Estimates, from a fitted model

The room-temperature ML-estimated lattice constant a for B22 Tm1 (Fd-3m) is approximately 13.07 Angstrom.